Task: estimate the ML-r2SCAN result for LaOs2Si2 (space group P-3m1) (remark: probably metallic, and in good metals electrons carry most of the heat).
Answer: minimum lattice thermal conductivity 0.84 W/(m K)